Surrogate-model predictions

Q: What does estimated r2SCAN give for vacancy-mediated Se diffusion in ZrO2 in P21/c (monoclinic, on O's site, paired with a vacancy of O, charge 0)?
A: The migration enthalpy is 2.98 eV.

Q: What does ML-estimated r2SCAN give for vacancy-mediated Sn_C (V_C partner) in charge state -1 in 4H-SiC?
A: The hopping barrier for long-range diffusion is 4.87 eV.

Q: What does ML-estimated r2SCAN give for interstitial Cu in the 0 charge state in Al2O3 in R-3c (corundum)?
A: The migration energy is 1.51 eV.

Task: estimate the ML-r2SCAN result for the Zr interstitial, q = +3 in SnO in P4/nmm (tetragonal).
Answer: migration barrier 1.18 eV

Task: estimate the ML-predicted HSE06 result for diffusing Cr interstitials [+1] in GaN (wurtzite).
Answer: long-range migration barrier 1.32 eV